Machine-learning estimates for possibly hypothetical materials (not calculations)

ML-r2SCAN gives tetragonal Mo15TcC16 (space group I4mm) a compression modulus of 363 GPa.
ML-r2SCAN+D4 predicts that Ba8O7(O2) (space group R-3m) has a compression modulus of 74 GPa.
ML-r2SCAN predicts that Ta4Nb8Ge19 (space group Cm) has a compression modulus of 162 GPa.
ML-r2SCAN+rVV10 gives triclinic C9H8N4O2S (space group P-1) a compression modulus of 13.8 GPa.
ML-r2SCAN predicts that NdAgO2 (space group P21/c) has a compression modulus of 108 GPa.
ML-r2SCAN+rVV10 predicts that tetragonal CaCd2ZnSe4 (space group I-4) has a compression modulus of 50.5 GPa.
ML-r2SCAN+U gives trigonal YFeP2O6 (space group P-31c) a compression modulus of 93 GPa.
ML-r2SCAN gives tetragonal GeTe3 (space group P4/mbm) a compression modulus of 50.2 GPa.
ML-r2SCAN predicts that tetragonal Cu6ZnAl3 (space group P-4m2) has a compression modulus of 141 GPa.
ML-r2SCAN predicts that hexagonal Be3Ge3OsRu2 (space group P-6) has a compression modulus of 199 GPa.
ML-r2SCAN gives trigonal LaAlWO6 (space group P-31c) a compression modulus of 153 GPa.
ML-r2SCAN gives hexagonal BaSr2Sn2O7 (space group P-6) a compression modulus of 130 GPa.
ML-PBEsol predicts that rhombohedral TaNbZn3Au2 (space group R3m) has a compression modulus of 165 GPa.
ML-r2SCAN predicts that tetragonal YTc4Ge2 (space group P42/mnm) has a compression modulus of 198 GPa.
ML-r2SCAN gives ScZrNi4Al2 (space group P-6m2) a compression modulus of 143 GPa.
ML-r2SCAN gives tetragonal FrIF4 (space group I4/mcm) a compression modulus of 18.4 GPa.
ML-r2SCAN gives monoclinic Ba6Ca4Sn2P8Se (space group Cc) a compression modulus of 41.8 GPa.
ML-r2SCAN+rVV10 predicts that La2ThSe5 (space group Pnma) has a compression modulus of 69 GPa.
ML-r2SCAN predicts that tetragonal MgZr6Zn (space group P4/mmm) has a compression modulus of 88 GPa.
ML-r2SCAN+rVV10 gives GaAsSe3 (space group R3m) a compression modulus of 39.4 GPa.
ML-PBEsol predicts that monoclinic Y2MnO5 (space group C2/m) has a compression modulus of 160 GPa.
ML-r2SCAN gives tetragonal DyNi2Ga2 (space group I4/mmm) a compression modulus of 120 GPa.
ML-r2SCAN gives triclinic Al2Ge3O9 (space group P-1) a compression modulus of 233 GPa.
ML-r2SCAN predicts that Ti3TaC3Sb2 (space group P21/m) has a compression modulus of 68 GPa.